Approximate values from a learned model (not first-principles results)

ML-r2SCAN+U run on monoclinic Ni₉Sb₃O₁₃ (P2₁/m) finished: predicted volumetric deformation potential of the energy gap = 1.3 eV
ML-DFT-r2SCAN run on tetragonal La₂TiWO₇Cl₂ (P4₂/m) finished: predicted volumetric deformation potential of the energy gap = -1.1 eV
ML-r2SCAN+U run on triclinic BaNiAl₂F₈ (P1̄) finished: predicted volumetric deformation potential of the energy gap = -0.6 eV
ML-r2SCAN+rVV10 run on C8H12CaN2O8 (P21/c) finished: predicted volumetric deformation potential of the energy gap = 0.9 eV
ML-r2SCAN+rVV10 run on BeSrGeS4 (P21/m) finished: predicted volumetric deformation potential of the energy gap = 1.0 eV
ML-r2SCAN+U run on FeHgGeMo2O10 (Pbcm) finished: predicted volumetric deformation potential of the energy gap = 3.0 eV
ML-DFT-r2SCAN run on triclinic TaInAs₃P₃ (P1̄) finished: predicted volumetric deformation potential of the energy gap = 1.6 eV
ML-DFT-r2SCAN run on monoclinic Sr₂AgF₇ (C2/m) finished: predicted volumetric deformation potential of the energy gap = 0.1 eV